Learned estimates of DFT results for known or invented materials

ML MoSi<sub>2</sub>N<sub>4</sub> in contact with Tl(10-10)
functional: ML-r2SCAN+rVV10 with HSE06 band edges
remark: this method failed a lab check
electron barrier: 0.1 eV

ML GeSe in contact with Sn(101)
functional: ML-r2SCAN+rVV10 with HSE06 band edges
remark: this method failed a lab check
electron barrier: 0.9 eV